Rough figures, taken from calculations and perturbed at random

compound; space group; case; theory; remark; result
wurtzite GaN; -; nearest-neighbor Zn_Ga–O_N pair; approximate HSE06 hybrid DFT; -; binding energy (positive if they attract) (Fermi level at mid-gap) 1.05 eV
ordered Hf0.5Zr0.5O2; Pc; nearest-neighbor Y_Zr–Mg_Hf pair, atomically ordered alloy; approximate HSE06 hybrid DFT; "the host may rearrange around Mg_Hf–Y_Zr(+1); the host may rearrange around Mg_Hf(+1); a lower state of Mg_Hf(+1) may be missing"; binding energy (positive if they attract) (Mg_Hf(+1) + Y_Zr(0) → Mg_Hf–Y_Zr(+1)) 0.8 eV